Machine-learning estimates, not calculations

ML-r2SCAN+rVV10 gives a L21 Co2FeSi(100)/hexagonal WC(11-20) stack a work of separation of 4.96 J/m2.
ML-r2SCAN+rVV10 predicts that Pnma NiSi(001) on P21/c SrBiO3(010) (remark: this method failed a lab check: work of separation) has a work of separation of 3.24 J/m2.
ML-r2SCAN+rVV10 gives a tetragonal SnO2(100)/trigonal MgCl2(0001) stack a work of separation of 0.22 J/m2.
ML-r2SCAN+rVV10 predicts that a cubic TiRu(100)/rhombohedral Ni3S2(21-31) stack has a work of separation of 3.75 J/m2.
ML-r2SCAN+rVV10 gives a hexagonal BaAgP(10-10)/cubic FeSi(100) stack a work of separation of 1.57 J/m2.
ML-r2SCAN+rVV10 predicts that Pbam Y4C5(010) on P63/mmc WSe2(0001) (remark: this method failed a lab check: work of separation) has a work of separation of 0.87 J/m2.
ML-r2SCAN+rVV10 gives a B2 ErMg(110)/TiO2(112) [I4_1/amd] stack (remark: this method failed a lab check: work of separation) a work of separation of 2.67 J/m2.
ML-r2SCAN+rVV10 predicts that a rhombohedral RbSmO2(10-14)/monoclinic YNbO4(010) stack has a work of separation of 0.95 J/m2.
ML-r2SCAN+rVV10 gives P-421m AgYTe2(001) on I23 Bi12GeO20(100) a work of separation of 0.61 J/m2.
ML-r2SCAN+rVV10 predicts that a hexagonal KSnAs(10-10)/anti-Ruddlesden-Popper Ca4P2O(101) stack has a work of separation of 0.85 J/m2.
ML-r2SCAN+rVV10 predicts that a rhombohedral BaNiF6(11-20)/rhombohedral RbNdS2(10-14) stack has a work of separation of 1.03 J/m2.
ML-r2SCAN+rVV10 gives an orthorhombic Li2PdO2(001)/zinc-blende ZnTe(110) stack a work of separation of 0.28 J/m2.
ML-r2SCAN+rVV10 gives a hexagonal Hf5Si3(10-10)/cubic ScB12(100) stack a work of separation of 4.62 J/m2.
ML-r2SCAN+rVV10 gives a hexagonal La(0001)/orthorhombic Nb2C(201) stack a work of separation of 3.19 J/m2.
ML-r2SCAN+rVV10 gives a fcc Pd(111)/hexagonal TaB2(10-11) stack a work of separation of 3.84 J/m2.
ML-r2SCAN+rVV10 gives an AlB2-type ThNi2(0001)/L10 NbIr(100) stack a work of separation of 4.81 J/m2.
ML-r2SCAN+rVV10 predicts that an orthorhombic HfSi2(010)/cubic ScAl3(100) stack has a work of separation of 2.88 J/m2.
ML-r2SCAN+rVV10 gives Cmcm YSi(010) on I4/mcm Fe2B(211) a work of separation of 2.37 J/m2.
ML-r2SCAN+rVV10 predicts that a trigonal Sm2O2S(0001)/trigonal La2O3(0001) stack has a work of separation of 2.15 J/m2.
ML-r2SCAN+rVV10 predicts that P4/nmm LaSF(101) on Pm-3m SrTiO3(100) has a work of separation of 0.98 J/m2.
ML-r2SCAN+rVV10 predicts that an orthorhombic MoP2(010)/monoclinic LaNbO4(110) stack (remark: this method failed a lab check: work of separation) has a work of separation of 0.75 J/m2.
ML-r2SCAN+rVV10 predicts that a L12 VIr3(110)/cubic ZrRh3(100) stack has a work of separation of 5.51 J/m2.
ML-r2SCAN+rVV10 gives a body-centered tetragonal In(110)/cubic Ge(100) stack (remark: this method failed a lab check: work of separation) a work of separation of 1.36 J/m2.
ML-r2SCAN+rVV10 predicts that a rhombohedral CaPtF6(01-12)/cubic ScF3(110) stack has a work of separation of 0.9 J/m2.
ML-r2SCAN+rVV10 gives a tetragonal Mo5Si3(101)/wurtzite-derived Mg2PN3(100) stack (remark: this method failed a lab check: work of separation) a work of separation of 1.99 J/m2.
ML-r2SCAN+rVV10 gives P-62m Pt2Ge(11-21) on Pm-3m TmIn3(110) a work of separation of 2.74 J/m2.
ML-r2SCAN+rVV10 gives a tetragonal MnO2(110)/tetragonal CuInSe2(101) stack a work of separation of 1.17 J/m2.
ML-r2SCAN+rVV10 gives a rhombohedral RbTmO2(10-11)/tetragonal Ga2Te5(101) stack a work of separation of 0.96 J/m2.
ML-r2SCAN+rVV10 gives Pm-3n V3Sb(100) on I4/mmm TaNi2(112) a work of separation of 4.03 J/m2.
ML-r2SCAN+rVV10 predicts that a cubic ScAl3(100)/cubic InAs(100) stack (remark: this method failed a lab check: work of separation) has a work of separation of 1.76 J/m2.
ML-r2SCAN+rVV10 gives a hexagonal WSe2(0001)/hexagonal Li3P(0001) stack a work of separation of 0.35 J/m2.
ML-r2SCAN+rVV10 predicts that a perovskite NdRhO3(100)/α-SrTa2O6(100) stack has a work of separation of 2.65 J/m2.